Approximate values from a learned model for possibly hypothetical materials (not first-principles results)

formula	symmetry	functional	density [g/cm3]
NbOF2	P-1	ML-HSE06+D3	4.4
Rb4Zr8As4SeS7	P42/n	ML-r2SCAN	4.7
tetragonal Cu$_4$Mg$_2$Si$_3$Zn	P$\bar{4}$m2	ML-r2SCAN	5.1
IrTiHfO6	P21/c, no. 14	ML-r2SCAN	8.7
monoclinic Mg$_3$Ra$_2$S$_6$V	C2/c	ML-r²SCAN+rVV10	4.4
Y4V4Ge2Se11	P-3m1	ML-r2SCAN	5.2
Fe5Sn3Pd6Pt10	I-4m2	ML-r²SCAN+rVV10	15
cubic MnRhRuTi	F$\bar{4}$3m	ML-r2SCAN	9.0
tetragonal Cu$_4$Ge$_3$Sr$_2$Zn	P$\bar{4}$m2	ML-r2SCAN	6.5
triclinic AsBa$_8$Ge$_3$Ni$_4$Pt$_4$	P1	ML-r2SCAN	7.5
Hf6Nb4GaFe16	R3	ML-r2SCAN	10
tetragonal Al$_4$CuLa$_2$Os$_3$	P$\bar{4}$m2	ML-r2SCAN	9.0
orthorhombic AlLaSn$_2$	Cmcm	ML-r2SCAN	6.3
monoclinic Ga$_5$NaNi$_{28}$Zn$_{22}$	C2/m	ML-r2SCAN	8.6
Ta4HfMn	P4/mmm	ML-r2SCAN	15
TaPO5	C2/m	ML-r2SCAN	5.4